# Surrogate-model predictions for possibly hypothetical materials (not simulated directly)

We ran ML-r2SCAN+rVV10 on the Sc2S3 (10-2) surface (space group P2_1/m, #11) and found that its surface energy is 0.57 J/m2.
We ran ML-r2SCAN with HSE06 band edges on Mg(Ga) in GaY4N5 (space group Pca2_1, #29) (remark: further charges may be stable) and found that its transition level above valence band (0/-1) is 0.11 eV.
When the Sc5Sn3/α-Ga2O3(0001) contact is calculated with ML-r2SCAN meta-GGA, the interface energy is -4.90 J/m².
When melt-quenched amorphous 53Al2O3–47Ta2O5 (mol%) is calculated with ML-r2SCAN meta-GGA (remark: a learned potential made the glass), the static dielectric constant is 12.3.
When the Al0.9375In0.0625As/AlSb interface grown on GaSb(001) is calculated with ML-HSE06+SOC (remark: this method failed a lab check), the hole barrier from the first layer into the second is -0.41 eV.
When In0.125Ga0.875P/GaAs on Ge(110) is calculated with ML-HSE06+SOC (remark: this method failed a lab check), the electron barrier from the first layer into the second is -0.18 eV.
We ran ML-r2SCAN meta-GGA on Ir4MnY2Si3 (space group C2/m, #12) and found that its predicted band gap is 0.00 eV.
When NaAu4Cl3Br2 (space group C2221) is calculated with ML-HSEsol, the electronic permittivity is 3.94.